# Surrogate-model predictions for possibly hypothetical materials

Compound	Space group	Functional	Refractive index at 589 nm
NaMg2AlCo2Bi2O12	R3	ML-r²SCAN+U shifted to the HSE06 gap	2.43
BaO3	Cmcm	ML-r²SCAN+rVV10 shifted to the HSE06 gap	1.80
Na2CeMg2SbCl7	Pmma	ML-r²SCAN+rVV10 shifted to the HSE06 gap	2.00
SrCeN2	R-3m	ML-r²SCAN shifted to the HSE06 gap	3.23
CoGe6O2N6H8	P312	ML-r²SCAN+rVV10 shifted to the HSE06 gap	1.91
RbSn12BiO25	Pmm2	ML-r²SCAN shifted to the HSE06 gap	2.00
NaGdNiWO6	P21	ML-r²SCAN shifted to the HSE06 gap	2.19
Cu5ScO4	Immm	ML-r²SCAN shifted to the HSE06 gap	2.87
AcNb3O9	P21/m	ML-r²SCAN shifted to the HSE06 gap	2.29
NaAgMgF4	Imma	ML-r²SCAN shifted to the HSE06 gap	1.48
Li10Tc3Ir2Cl30	P21	ML-r²SCAN+rVV10 shifted to the HSE06 gap	2.11
Cs2SnICl3	I4mm	ML-r²SCAN+rVV10 shifted to the HSE06 gap	2.22
Zr4Te9S3O32	R3m	ML-r²SCAN shifted to the HSE06 gap	2.00
Sr5V3S12Cl	P63/m	ML-r²SCAN shifted to the HSE06 gap	2.76
BaCaSbH	P3m1	ML-r²SCAN+rVV10 shifted to the HSE06 gap	3.24
Te4H10N4Na2O7	P21/c	ML-r²SCAN+rVV10 shifted to the HSE06 gap	2.03
Cs2PoF6	P-3m1	ML-r²SCAN shifted to the HSE06 gap + spin-orbit coupling	1.66
Ba2Sr3P3H	R-3m	ML-r²SCAN shifted to the HSE06 gap	3.08
GeH2I2	C2/m	ML-r²SCAN shifted to the HSE06 gap + spin-orbit coupling	2.81
Sr2ScWO6	P1	ML-r²SCAN+U shifted to the HSE06 gap	2.09
NH4H2PO2	Cmme	ML-r²SCAN+rVV10 shifted to the HSE06 gap	1.57
NaBC9N3F5	P21/c	ML-r²SCAN shifted to the HSE06 gap	1.70
Bi2SeOI2	Pm	ML-r²SCAN shifted to the HSE06 gap + spin-orbit coupling	3.63
Fr4CaHg3Br3Cl9	Pnma	ML-r²SCAN shifted to the HSE06 gap + spin-orbit coupling	1.87
CuMgP	F-43m	ML-r²SCAN shifted to the HSE06 gap	3.91
MnTl2SnCl6	R-3	ML-r²SCAN+U+rVV10 shifted to the HSE06 gap	2.17
SrMnAsF	P4/nmm	ML-r²SCAN shifted to the HSE06 gap	3.10
CaGeF6	Fm-3m	ML-r²SCAN shifted to the HSE06 gap + spin-orbit coupling	1.352
TlUO3	Pm-3m	ML-r²SCAN+rVV10 shifted to the HSE06 gap	2.32
LiRa4Ta3O12	Im-3m	ML-r²SCAN shifted to the HSE06 gap	2.11
CePu2S6	P-3m1	ML-r²SCAN shifted to the HSE06 gap	3.91
LaCrMoS6	P-31c	ML-r²SCAN+U shifted to the HSE06 gap	3.43